Estimates, from a fitted model

ML-estimated rigidity modulus [GPa]
Na3NbCl8 | 7.1
SO | 6.5
Al0.94Si0.06 | 33.6
Mg2Si0.44Sn0.22Ge0.33Bi0.01 | 43.1
Rb1.95Cs0.05MgAs2S6 | 10.1
Cl2O5 | 7.2
CsMgF3 | 26.6
Hf2Gd2Pb2O9 | 60
As2ZnSiO4 | 27.9
Li2CdSi | 28.8
TiNbV0.96W0.04 | 36.2
NaBr0.95Cl0.05 | 11.6
Na1.88Ba0.12MnH4S2O10 | 22.1
Yb3H2C7O7 | 30.2
K6C (C2/m) | 1.94
Dy2BaIn2O7 | 68
La0.5Ca0.5B6 (Pm-3m) | 146
SrMg(GeO3)2 | 56
Eu2Hg3Te6 | 13.1
LaSTi2 | 41.9
SrCaMgAs2 | 31.6
Na3Se20 (Cmmm) | 8.4
SrCe2Ga2O7 | 67
RbTa(SiO3)3 | 46.9